RhTa3O9 (space group P21/m), (001) surface, from the bulk band edges
functional: ML-hybrid DFT (HSE06)
ionization potential: 7.55 eV

Mg3ZnSe4 (space group Pmn21), (110) surface, from the bulk band edges
functional: ML-hybrid DFT (HSE06)
ionization potential: 6.80 eV

(101)-oriented K$_3$AlSi$_4$ surface (space group Pnma), from the bulk band edges
functional: ML-DFT (r2SCAN)
ionization potential: 2.82 eV

(001)-oriented HfZrSe$_4$ surface (space group P2/m), from the bulk band edges
functional: ML-r²SCAN+rVV10
ionization potential: 5.81 eV

InSbSe3 (space group P21/m), (001) surface, from the bulk band edges
functional: ML-r²SCAN+rVV10
ionization potential: 5.57 eV

Bi6PuO12 (space group P-1), (-111) surface, from the bulk band edges
functional: ML-r²SCAN+U
ionization potential: 5.35 eV

(001)-oriented Sr$_2$AgBiS$_4$ surface (space group P2/m), from the bulk band edges
functional: ML-hybrid DFT (HSE06)
ionization potential: 5.04 eV

(10$\bar{1}$1)-oriented CsNdSe$_2$ surface (space group R$\bar{3}$m), from the bulk band edges
functional: ML-r²SCAN+rVV10
remark: 4f levels left out
ionization potential: 4.31 eV